Rough figures, taken from calculations and perturbed at random.

If you need the segregation energy per defect for a Σ19(116) boundary in copper with carbon occupying both interstice 1 and the spacious substitutional site, approximate r²SCAN gives about -1.3 eV.
With exchange and correlation described by approximate LDA (VASP, on a learned potential's structure), the segregation energy per defect for a Σ9(114) grain boundary in Mo with O at interstitial site 1, C at interstitial site 2 and C at the tight substitutional site is about -2.09 eV.
The predicted segregation energy per defect for a Σ5(210) boundary in molybdenum modeled in a 2-fold cell with a roomy-site vacancy plus O and S interstitials at sites 1 and 2 respectively, using approximate r²SCAN (Ansatz, on a learned potential's structure, mesh ang: 32), is about -2.04 eV.
Estimated segregation energy per defect for a Σ3(112) grain boundary in Mo with O in hole 1 (approximate r²SCAN): -1.7 eV.
The approximate r²SCAN (VASP, on a learned potential's structure, cutoff ev: 450, mesh ang: 32, semicore: True) result for the segregation energy per defect of the Ru grain boundary on (10-11) with interstitial hole 1 occupied by O is about -1.15 eV.
Note that the approximate r²SCAN (Ansatz, on a learned potential's structure, mesh ang: 32) segregation energy per defect for the carbon-decorated Σ17(410) boundary in copper (second structure, solute inserted in cavity 2) is -0.70 eV.
The segregation energy per defect that approximate r²SCAN assigns to a Σ5(310) grain boundary in Cu with O in hole 1 and O in hole 2 is about -0.81 eV.
With approximate r²SCAN, the segregation energy per defect for a (10-11) GB in Ru interstitially doped with O at positions 1 and 2 is about -1.89 eV.
Based on approximate r²SCAN (VASP, on a learned potential's structure, cutoff ev: 450, mesh ang: 32), the segregation energy per defect for a Σ13(510) grain boundary in Cu (second structure) with vacancies at both the loose site and the tight site is estimated at about -0.66 eV.
For the O-decorated Σ11(332) boundary in W (interstitial position 3), we find the approximate r²SCAN segregation energy per defect to be about -3.66 eV.
The segregation energy per defect for the B-doped Co Σ9(221) grain boundary (interstitial site 1), according to approximate r²SCAN, is about -1.35 eV.
Turning to a Σ5(310) grain boundary in Rh with C in hole 1, the approximate r²SCAN (VASP, on a learned potential's structure, cutoff ev: 450, mesh ang: 32, semicore: True) segregation energy per defect amounts to about -0.97 eV.
For a system consisting of the S-decorated Ru (10-13) grain boundary (interstitial site 1 + loose substitutional site), the approximate r²SCAN segregation energy per defect is -1.7 eV.
For the segregation energy per defect of a Σ9(221) grain boundary in Cu with substitutional S at the loose site (2-fold supercell), approximate r²SCAN yields -0.6 eV.
Method: approximate r²SCAN; property: segregation energy per defect; structure: the (11-21) grain boundary of Ru interstitially co-doped with O at site 1 and S at site 2; value: -0.7 eV.
